Surrogate-model predictions

Q: What does ML-r2SCAN meta-GGA give for Mn migration by the interstitial mechanism in Ge [Fd-3m] (diamond-cubic, charge +1)?
A: The migration barrier is 0.34 eV.

Task: estimate the ML-predicted HSE06 hybrid DFT result for interstitial germanium diffusion in CdTe (charge state +4).
Answer: migration barrier 1.38 eV

Task: estimate the ML-predicted HSE06 hybrid DFT result for the selenium–vacancy pair moving on the oxygen sublattice in zircon-type HfSiO<sub>4</sub> (charge state +2).
Answer: migration barrier 3.06 eV

Q: What does ML-r2SCAN meta-GGA give for interstitial iodine diffusion in polar orthorhombic HfO<sub>2</sub> (charge state -1)?
A: The migration barrier is 1.12 eV.

Q: What does ML-predicted r2SCAN meta-GGA give for the oxygen–vacancy pair moving on the arsenic sublattice in AlAs (charge state -2)?
A: The migration barrier is 2.69 eV.

Q: What does ML-predicted r2SCAN meta-GGA give for interstitial selenium diffusion in tetragonal ZrO<sub>2</sub> (charge state 0)?
A: The migration barrier is 1.03 eV.

Task: estimate the ML-predicted r2SCAN meta-GGA result for Fe migration by the interstitial mechanism in GaAs [F-43m] (zinc-blende, charge 0).
Answer: migration barrier 0.54 eV

Q: What does ML-predicted HSE06 hybrid DFT give for the lanthanum–vacancy pair moving on the zinc sublattice in ZnSe (charge state -1)?
A: The migration barrier is 1.82 eV.

Q: What does ML-predicted r2SCAN meta-GGA give for Cr migration by the interstitial mechanism in WSe2 [P63/mmc] (bulk 2H, charge +1)?
A: The migration barrier is 1.05 eV.

Q: What does surrogate r2SCAN meta-GGA give for interstitial selenium diffusion in bixbyite Sc<sub>2</sub>O<sub>3</sub> (charge state 0)?
A: The migration barrier is 1.23 eV.

Task: estimate the surrogate r2SCAN meta-GGA result for Cl migration by the vacancy mechanism in AlN [P63mc] (wurtzite, on N's site, paired with a vacancy of N, charge +1).
Answer: migration barrier 5.07 eV

Q: What does surrogate r2SCAN meta-GGA give for the platinum–vacancy pair moving on the silicon sublattice in C54 TiSi<sub>2</sub>?
A: The migration barrier is 1.37 eV.

Q: What does ML-predicted HSE06 hybrid DFT give for interstitial tungsten diffusion in rutile TiO<sub>2</sub> (charge state +4)?
A: The migration barrier is 1.81 eV.

Q: What does ML-r2SCAN meta-GGA give for the gallium–vacancy pair moving on the germanium sublattice in rutile GeO<sub>2</sub> (charge state -5)?
A: The migration barrier is 2.51 eV.

Task: estimate the ML-estimated r2SCAN meta-GGA result for Br migration by the interstitial mechanism in SiO2 [P3221] (α-quartz, charge +1).
Answer: migration barrier 0.52 eV

Q: What does surrogate r2SCAN meta-GGA give for the nitrogen–vacancy pair moving on the ruthenium sublattice in Ru?
A: The migration barrier is 1.7 eV.

Task: estimate the ML-predicted HSE06 hybrid DFT result for interstitial hydrogen diffusion in ZnO (charge state -1).
Answer: migration barrier 1.11 eV

Task: estimate the ML-estimated r2SCAN meta-GGA result for the bismuth–vacancy pair moving on the carbon sublattice in 4H-SiC (charge state -1).
Answer: migration barrier 4.74 eV

Task: estimate the ML-predicted HSE06 hybrid DFT result for As migration by the interstitial mechanism in ZnS [F-43m] (zinc-blende, charge +3).
Answer: migration barrier 1.24 eV

Task: estimate the ML-estimated HSE06 hybrid DFT result for interstitial chromium diffusion in rhombohedral LaAlO<sub>3</sub> (charge state +3).
Answer: migration barrier 1.93 eV

Task: estimate the surrogate r2SCAN meta-GGA result for interstitial tellurium diffusion in diamond-cubic C (charge state 0).
Answer: migration barrier 5.95 eV

Task: estimate the ML-r2SCAN meta-GGA result for interstitial molybdenum diffusion in GaN (charge state 0).
Answer: migration barrier 1.78 eV

Q: What does ML-estimated r2SCAN meta-GGA give for interstitial hydrogen diffusion in rutile SnO<sub>2</sub> (charge state -1)?
A: The migration barrier is 0.8 eV.

Task: estimate the ML-predicted r2SCAN meta-GGA result for interstitial tin diffusion in MgO (charge state 0).
Answer: migration barrier 0.68 eV